Estimated by a model fitted to DFT

{"compound": "wurtzite ZnO", "system": "defect pair of the vanadium interstitial and a zinc vacancy defect", "method": "ML-predicted HSE06 hybrid DFT", "remark": "shallow levels aren't counted", "(+2/+1) double donor level above the valence band [eV]": 0.2}
{"compound": "4H-SiC", "system": "Mg on the Si site beside Lu at a C site", "method": "surrogate HSE06", "remark": "shallow levels aren't counted", "transition level above valence band (+3/+2) [eV]": 0.2}
{"compound": "beta-Si3N4", "system": "single N vacancy paired with interstitial O at nearest-neighbour distance", "method": "estimated HSE06", "pair binding energy (v_N(+1) + O_i(+1) → v_N–O_i(+2)) [eV]": 3.03}
{"compound": "In2O3", "space_group": "Ia-3", "system": "W in interstitial configuration in charge state +4, bixbyite", "method": "ML-r2SCAN", "hopping barrier for long-range diffusion [eV]": 1.9}